crystal, space group, functional, Young's modulus [GPa]
strontium nickel selenide SrNiSe2, R-3m, ML-DFT (r2SCAN), 77
calcium iron vanadium oxide CaFeVO5, C2/c, ML-r2SCAN+U, 96